formula & space group & method & bare plasma frequency ωpl [eV] \\
\hline
LaPtCu4 & F-43m & ML-r2SCAN & 4.1 \\
Na7Gd14CuTe23 & R-3m & ML-r2SCAN+rVV10 & 1.2 \\
SiNi2Ru3Pt8Rh6 & Amm2 & ML-r2SCAN & 3.7 \\
Ba4Ho2PuAg10S13 & C2/m & ML-r2SCAN & 0.8 \\
HfTa2TiV18Bi2 & P-3m1 & ML-r2SCAN & 2.0 \\
Ti9Ru15Ge8 & Amm2 & ML-r2SCAN & 1.5 \\
IrZnB & P21/m & ML-r2SCAN & 3.9 \\
Mo6PN & R-3 & ML-r2SCAN & 3.8 \\
LiB20N20 & P2/m & ML-r2SCAN & 2.1 \\
TaMgAl & P21/m & ML-r2SCAN & 3.6 \\
Mn3RuIr12 & P4/mmm & ML-r2SCAN & 5.0 \\
Ni8As4Pd8CN & R-3m & ML-r2SCAN & 3.1 \\
NiPdPt3Au & P4/mmm & ML-r2SCAN & 6.2 \\
YTi4Rh5 & P4/mmm & ML-r2SCAN & 3.7 \\
Mn3FeAsP3 & Pm & ML-r2SCAN & 1.6 \\
Y6Ag3Mo2S9 & Pmm2 & ML-r2SCAN & 2.2 \\